interface between silver(111) and rhenium diboride (10−10) (rhenium diboride type) by ML-r2SCAN+rVV10 (remark: this method failed a lab check) => work of separation 2.74 J/m²
interface between tantalum(110) and Pb-terminated lead titanate (100) (tetragonal perovskite type) by ML-r2SCAN+rVV10 (remark: this method failed a lab check) => work of separation 1.48 J/m²
interface between CuZn(110) and ruthenium dioxide (110) (rutile type) by ML-r2SCAN+rVV10 (remark: this method failed a lab check) => work of separation 1.99 J/m²
interface between copper(111) and Pd-terminated PdCoO2(0001) (delafossite type) by ML-r2SCAN+rVV10 (remark: this method failed a lab check) => work of separation 4.15 J/m²
Sn(100) on TiN(001) (rock salt structure) by ML-r2SCAN+rVV10 (remark: this method failed a lab check) => work of separation 1.06 J/m²
interface between platinum(001) and tellurium dioxide (101) (paratellurite type) by ML-r2SCAN+rVV10 (remark: this method failed a lab check) => work of separation 1.03 J/m²
interface between nickel monoaluminide (110) and lanthanum gallate (120) (orthorhombic perovskite type) by ML-r2SCAN+rVV10 (remark: this method failed a lab check) => work of separation 1.34 J/m²
interface between potassium(110) and PtCoO2(01−12) (delafossite type) by ML-r2SCAN+rVV10 (remark: this method failed a lab check) => work of separation 1.54 J/m²